| Formula | Symmetry | Case | Theory | Remark | (0/-) charge transition level above the VBM [eV] |
|---|---|---|---|---|---|
| InP | F-43m | Mn on In's site | ML-HSE | further charges may be stable | 0.23 |
| trigonal HfS2 | P-3m1, #164 | sulfur-site nitrogen | ML-HSE | further charges may be stable | 0.01 |
| Sr6SeS5 | C2/m | P on S's site | ML-r2SCAN+rVV10 with HSE06 band edges | further charges may be stable | 1.49 |
| rhombohedral NaInO2 | R-3m, #166 | indium vacancy | ML-HSE | further charges may be stable | 1.65 |